Values estimated by a neural network for known or invented materials (not first-principles results).

Compound  Symmetry  Functional  Largest longitudinal d [pC/N]
Mg2BeZn2Se5  I-4m2, No. 119  ML-r²SCAN+rVV10 and r²SCAN  1.9
BiMoO4  Pnc2  ML-r²SCAN+U and HSE06  51.8
NaCoSiO3(OH)  P2_12_12_1, No. 19  ML-r2SCAN  0.4
KBiW2O8  I-4, No. 82  ML-r2SCAN  9.0
MgSiAs2  C222  ML-r2SCAN  1.0
La2Ag2O2PoS  P4mm, No. 99  ML-r2SCAN  3.3
Ca2VO3(AsO4)  Cm, No. 8  ML-r²SCAN+U and HSE06  2.0
Mg3In2Te6  R3, No. 146  ML-r²SCAN+rVV10 and r²SCAN  5.5
CuV3O8  P1  ML-PBEsol+U  12.1
CdCaO2  P-4m2, No. 115  ML-r2SCAN  31.8
LiGdMgWO6  P2_1, No. 4  ML-r²SCAN and HSE06  4.7
MgBeGe2P4  I-4, No. 82  ML-r²SCAN+rVV10 and r²SCAN  0.5